Estimated by a model fitted to DFT

Q: What does ML-predicted DFT-HSE06 give for S on Si's site next to interstitial Ni in 3C-SiC [F-43m] (remark: shallow levels aren't counted)?
A: The trap level E_t − E_v (2+/+) is 1.49 eV.

Q: What does ML-predicted DFT-HSE06 give for Mg on Hf's site next to Te on O's site in HfO2 [Pca21]?
A: The association energy for (Mg_Hf–Te_O)⁴⁺ from Mg_Hf⁰ + Te_O⁴⁺ (isolated defects minus complex) is 4.26 eV.

Task: estimate the surrogate DFT-HSE06 result for S replacing O complexed with S replacing O in bixbyite indium sesquioxide [Ia-3].
Answer: association energy for neutral pair from neutral constituents (isolated defects minus complex) 0.21 eV

Q: What does ML-estimated DFT-HSE06 give for I replacing O complexed with interstitial F in argutite (germanium oxide)?
A: The association energy for (I_O–F_i)⁰ from I_O⁺ + F_i⁻ (isolated defects minus complex) is 0.89 eV.

Q: What does ML-estimated DFT-HSE06 give for Sr migration by the interstitial mechanism in MoS2 [P63/mmc] (bulk 2H, charge +2)?
A: The migration barrier is 1.44 eV.

Task: estimate the ML-predicted DFT-r2SCAN result for Se interstitial migration in cubic yttrium(III) oxide [Ia-3] (bixbyite, charge state +4).
Answer: migration barrier 2.11 eV

Q: What does estimated DFT-HSE06 give for Sr replacing Zr complexed with Zn replacing Zr in monoclinic hafnium zirconate [Pc] (an ordered alloy)?
A: The association energy for (Sr_Zr–Zn_Zr)⁻ from Sr_Zr⁰ + Zn_Zr⁻ (isolated defects minus complex) is 1.22 eV.

Task: estimate the ML-predicted DFT-HSE06 result for B on Zr's site next to Ti on Zr's site in monoclinic ZrO2 [P21/c].
Answer: association energy for (B_Zr–Ti_Zr)³⁻ from B_Zr²⁻ + Ti_Zr⁻ (isolated defects minus complex) 0.1 eV

Q: What does ML-DFT-r2SCAN give for Zn-vacancy-assisted migration of Zn-site In in zinc monoxide (charge state -1)?
A: The migration barrier is 1.2 eV.

Task: estimate the ML-DFT-r2SCAN result for S interstitial migration in tetragonal tin(IV) oxide [P4_2/mnm] (rutile, charge state -2).
Answer: migration barrier 0.53 eV

Q: What does ML-predicted DFT-r2SCAN give for Zr migration by the interstitial mechanism in Si [Fd-3m] (diamond-cubic, charge +2)?
A: The migration barrier is 1.86 eV.

Q: What does ML-estimated DFT-HSE06 give for interstitial Co complexed with a native O interstitial in monoclinic gallia (remark: shallow levels aren't counted)?
A: The trap level E_t − E_v (3+/2+) is 0.6 eV.

Q: What does estimated DFT-HSE06 give for Lu replacing Si complexed with Mg replacing Zr in zircon-type ZrSiO4 (remark: shallow levels aren't counted)?
A: The trap depth E_c − E_t (2+/+) is 6.42 eV.

Task: estimate the ML-predicted DFT-HSE06 result for Te replacing O complexed with interstitial Cr in theta-aluminium oxide [C2/m] (remark: shallow levels aren't counted).
Answer: acceptor ionization energy (0/−) 6.21 eV

Task: estimate the estimated DFT-HSE06 result for Sn replacing Ge complexed with Y replacing Ge in zinc-blende GeSi (an ordered alloy).
Answer: association energy for (Sn_Ge–Y_Ge)⁰ from Sn_Ge⁰ + Y_Ge⁰ (isolated defects minus complex) 0.12 eV

Task: estimate the ML-estimated DFT-r2SCAN result for vanadium migration by the interstitial mechanism in TiO2 [P42/mnm] (rutile, charge +3).
Answer: migration barrier 1.2 eV

Task: estimate the ML-estimated DFT-HSE06 result for In on Ca's site next to Re on Ca's site in CaF2 [Fm-3m].
Answer: association energy for (In_Ca–Re_Ca)⁻ from In_Ca⁻ + Re_Ca⁰ (isolated defects minus complex) 0.98 eV

Q: What does ML-predicted DFT-r2SCAN give for Ir-vacancy-assisted migration of Ir-site B in iridium?
A: The migration barrier is 1.54 eV.

Q: What does ML-DFT-r2SCAN give for Re migration by the interstitial mechanism in GaN [P63mc] (wurtzite, charge +4)?
A: The migration barrier is 1.66 eV.

Task: estimate the ML-DFT-HSE06 result for Fe replacing Hf complexed with interstitial Cu in hafnon (hafnium(IV) silicate).
Answer: association energy for (Fe_Hf–Cu_i)³⁻ from Fe_Hf²⁻ + Cu_i⁻ (isolated defects minus complex) 0.2 eV

Task: estimate the surrogate DFT-HSE06 result for Mg replacing Si complexed with interstitial Na in low quartz (silicon(IV) oxide).
Answer: association energy for neutral pair from neutral constituents (isolated defects minus complex) 6.93 eV

Q: What does ML-predicted DFT-HSE06 give for Ga on In's site next to Sb on Zn's site in InGaZnO4 [P2/m] (an ordered alloy) (remark: shallow levels aren't counted)?
A: The trap level E_t − E_v (2+/+) is 2.09 eV.

Q: What does surrogate DFT-HSE06 give for Ca on Al's site next to Sn on Al's site in wurtzite AlN [P63mc]?
A: The association energy for (Ca_Al–Sn_Al)⁰ from Ca_Al⁻ + Sn_Al⁺ (isolated defects minus complex) is 0.53 eV.

Q: What does surrogate DFT-HSE06 give for Br interstitial migration in hexagonal tungsten(IV) sulfide [P6_3/mmc] (bulk 2H, charge state -1)?
A: The migration barrier is 0.88 eV.